Machine-learning estimates for materials that may not exist:

Task: estimate the ML-r2SCAN+rVV10 and r2SCAN result for SrIn2S4 (space group Cccm).
Answer: strongest infrared line's intensity 564 km/mol

Q: What does ML-r2SCAN+rVV10 give for C16H10CdN6S2 (space group P-1)?
A: The elastic constant (C44) is 8.5 GPa.

Task: estimate the ML-DFT (r2SCAN) result for HfPdCu2 (space group Pmmn).
Answer: states at the Fermi level 0.441 per eV per atom

Q: What does ML-r2SCAN with spin–orbit coupling give for N2O3 (space group R-3)?
A: The conduction spin splitting is 0.0 meV.

Task: estimate the ML-r2SCAN+rVV10 result for cubic PrH2 (111)/B3 BeTe (110).
Answer: interface dipole -1.15 eV

Task: estimate the ML-r2SCAN+rVV10 and r2SCAN result for BaLaAuTe3 (space group Cmcm).
Answer: hole polaron binding 19.6 meV

Task: estimate the ML-r2SCAN with HSE06 band edges result for the Vac_{K} defect in KEr2Cu3Se5 (space group Cmcm) (at the allowed chemical potentials that minimize its formation energy) (remark: further charges may be stable).
Answer: formation energy with Fermi level at valence band top (charge +2) 1.68 eV

Task: estimate the ML-r2SCAN shifted to the HSE06 gap result for HgMn(SCN)4 (space group I-4).
Answer: refractive index at 589 nm (across c) 2.06

Task: estimate the ML-DFT (r2SCAN) result for ScVIr5SnB2 (space group Pmc21).
Answer: formation energy with spin-orbit coupling -0.57 eV/atom

Task: estimate the ML-DFT (r2SCAN) result for Mg8Zr4In3Cu3 (space group I422).
Answer: unscreened plasma energy of free electrons 2.53 eV

Q: What does ML-r2SCAN+rVV10 give for Rb2WSe4 (space group Pnma) (300 K)?
A: The isochoric heat capacity is 1.21 MJ/(m³ K).

Q: What does ML-DFT (r2SCAN) give for Cd5SeS4 (space group P3m1) (300 K)?
A: The median speed (heat carriers) is 1.62 km/s.

Q: What does ML-DFT (r2SCAN) give for SrNi(SO4)2 (space group P-1) (300 K)?
A: The heat capacity weighted anharmonic linewidth percent of frequency is 4.21.

Task: estimate the ML-DFT (r2SCAN) result for Zr7VSi2 (space group C2).
Answer: elastic constant (C13) 77 GPa

Task: estimate the ML-DFT (r2SCAN) result for La6RuPd2 (space group P21/c).
Answer: elastic constant (C11) 52 GPa

Q: What does ML-DFT (r2SCAN) give for Hf2TaC2Te (space group P-3m1)?
A: The highest plasma frequency is 4.46 eV.

Task: estimate the ML-DFT (r2SCAN) result for Ba12Mg7Zn7F52 (space group Immm).
Answer: electronic polarisability 57.3 Å³ per formula unit

Task: estimate the ML-r2SCAN+rVV10 result for LaGa2P (space group P4/mmm).
Answer: hydrostatic bulk modulus 72 GPa

Q: What does ML-r2SCAN shifted to the HSE06 gap give for MnZn2ZrS6 (space group Pbcn)?
A: The refractive index at 589 nm is 3.32.

Task: estimate the ML-DFT-PBEsol result for ZrSnB2 (space group Pmc21).
Answer: states at Fermi level 0.234 per eV per atom

Task: estimate the ML-DFT (r2SCAN) result for La3Pt5Si (space group Imma).
Answer: reflectance (550 nm) 48.1 %

Q: What does ML-DFT (r2SCAN) give for Ti3Ta4W2 (space group P-1)?
A: The cohesive energy with spin-orbit coupling is 6.58 eV/atom.

Q: What does ML-DFT (r2SCAN) give for Zr4CuIn2N (space group R-3m)?
A: The unscreened plasma energy of free electrons is 2.72 eV.

Q: What does ML-DFT (r2SCAN) give for Mg4Cu (space group I4/m)?
A: The rms Fermi velocity is 10.6 ×10⁵ m/s.

Task: estimate the ML-DFT (r2SCAN) result for Sn3SiO8 (space group I-42m).
Answer: electron Frohlich coupling 1.37

Q: What does ML-r2SCAN+U give for Be4NiO5 (space group Pmn21)?
A: The distance to the next conduction band is 0.08 eV.

Task: estimate the ML-DFT (r2SCAN) result for LaPdSi (space group P21/c).
Answer: permittivity at 633 nm (ε1) 2.5

Q: What does ML-DFT (r2SCAN) give for Ta2ZnB (space group P63/mmc)?
A: The colour CIELAB (L*) is 73.2.

Q: What does ML-r2SCAN+U give for TbIrO3 (space group Pnma) (remark: 4f moments left out)?
A: The magnetisation is 0.005 T.

Q: What does ML-DFT (r2SCAN) give for SmRhS3 (space group Pnma) (300 K)?
A: The four phonon percent of heat carrying phonons scattering is 5.18.

Q: What does ML-r2SCAN+rVV10 give for SbP2Se2 (space group I4/mmm)?
A: The permittivity at 633 nm (ε1) is 8.6.

Q: What does ML-r2SCAN+U give for MgFeVCr3O14 (space group P21)?
A: The largest atomic moment is 4.0 μB.